Predictions of a model fitted to DFT for real and hypothetical materials (not first-principles results).

| Formula | Symmetry | Functional | Result |
|---|---|---|---|
| monoclinic Er2Fe15Ni3P9 | C2 | ML-DFT (r2SCAN) | lowest plasma frequency 1.02 eV |
| tetragonal Sc14Cr4Ga8Cu7B4 | I-4m2 | ML-DFT (r2SCAN) | interband ε2 (2 eV) 20.6 |
| triclinic LuAlNiO5 | P1 | ML-r²SCAN+U shifted to the HSE06 gap | estimated onset above band gap 0.132 eV |
| Ba3Sr6Sb6AsP2 | Fmm2 | ML-r²SCAN+rVV10 and r²SCAN | largest shear d 3.04 pC/N |
| orthorhombic CaSiH4S2O11 | Pnma | ML-DFT (r2SCAN) | elastic constant (C33) 85 GPa |
| rhombohedral LaAlO3(10-14) on tetragonal Ba2ZrS4(001) | - | ML-r²SCAN+rVV10 | interface dipole 0.89 eV |
| hexagonal YHS | P63/mmc | ML-DFT (r2SCAN) | Debye temperature of the mean phonon frequency 936 K |
| tetragonal CaGe2Sb4Te7S6 | P42nm | ML-r²SCAN+rVV10 | vibrational free energy (100 K) 18.3 meV/atom |